Ir5Ru2Co2 (space group P-1) / ML-r²SCAN, from the Fermi surface / ⟨ωp⟩: 3.94 eV
AlTb2 (space group Pmmn) / ML-r2SCAN / unscreened plasma frequency: 2.51 eV
Ba5Pd2Bi (space group I4/mcm) / ML-r2SCAN / unscreened plasma frequency: 1.59 eV
MoV8Zr3 (space group P3m1) / ML-r2SCAN / unscreened plasma frequency: 2.46 eV
Pt2Bi2ReBe2Mg (space group P2/m) / ML-r2SCAN / unscreened plasma frequency: 4.26 eV
Sc2Rh12P7 (space group P-6) / ML-r2SCAN / unscreened plasma frequency: 1.81 eV
CoMnVSc (space group P4mm) / ML-r2SCAN / unscreened plasma frequency: 3.23 eV
GaAuPd4 (space group Cmmm) / ML-r2SCAN / unscreened plasma frequency: 5.39 eV
La2Pt3GaGe4 (space group P-4m2) / ML-r2SCAN / unscreened plasma frequency: 4.27 eV
IrMgBaSi (space group P4/nmm) / ML-r2SCAN / unscreened plasma frequency: 3.85 eV
Rh10TlS (space group Cmmm) / ML-r2SCAN / unscreened plasma frequency: 4.39 eV
La2Y3Mg3 (space group Immm) / ML-r2SCAN / unscreened plasma frequency: 2.49 eV
GaZnCaNi (space group F-43m) / ML-r2SCAN / unscreened plasma frequency: 5.91 eV
Zr3RhIrAuSn3 (space group P-6) / ML-r2SCAN / unscreened plasma frequency: 2.40 eV
Rh6TmSi4 (space group P-6m2) / ML-r2SCAN / unscreened plasma frequency: 3.15 eV
WFeCrV2 (space group R3) / ML-r2SCAN / unscreened plasma frequency: 3.43 eV
AlPd8Ge2 (space group C2/m) / ML-r2SCAN / unscreened plasma frequency: 4.75 eV
Bi3Al18Y2La4 (space group C2/m) / ML-r2SCAN / unscreened plasma frequency: 3.31 eV
V3SiNi2B4Pt (space group P2/m) / ML-r2SCAN / unscreened plasma frequency: 2.63 eV
Rh2CoF11 (space group P-4m2) / ML-r²SCAN+U / unscreened plasma frequency: 0.83 eV
IrNi3Zr4 (space group Pmm2) / ML-r2SCAN / unscreened plasma frequency: 3.50 eV
SnMg4 (space group P-421c) / ML-r²SCAN, from the Fermi surface / ⟨ωp⟩: 4.51 eV
Ni2BaKO5F (space group P4/mmm) / ML-r²SCAN, from the Fermi surface / ⟨ωp⟩: 2.12 eV
Ga4Ru4Y3 (space group I-43m) / ML-r2SCAN / unscreened plasma frequency: 2.11 eV
Ga9BaLa2 (space group P4/mmm) / ML-r2SCAN / unscreened plasma frequency: 4.90 eV
Ti7Y4Si4B2C2 (space group P21/c) / ML-r2SCAN / unscreened plasma frequency: 1.92 eV
Pd4SbAs3 (space group P-6m2) / ML-r2SCAN / unscreened plasma frequency: 5.39 eV
H2HgZn9 (space group P4/mmm) / ML-r2SCAN / unscreened plasma frequency: 7.80 eV
RuMnSb6 (space group C2/m) / ML-r2SCAN / unscreened plasma frequency: 1.38 eV
ZrPt8Be4 (space group I4/mmm) / ML-r2SCAN / unscreened plasma frequency: 4.54 eV
Mg2La6Ca (space group I4/m) / ML-r2SCAN / unscreened plasma frequency: 2.18 eV
Ag10Al9Sc12Ca (space group P4) / ML-r2SCAN / unscreened plasma frequency: 2.29 eV